Surrogate-model predictions

[surrogate HSE06] monoclinic Ga₂O₃, substitutional germanium on the gallium site complexed with a beryllium interstitial defect (Ge_Ga–Beᵢ): binding energy of the complex for Ge_Ga (q = +1) + Beᵢ (q = 0) → (Ge_Ga-Beᵢ) (q = +1) (isolated defects minus complex) = 0.24 eV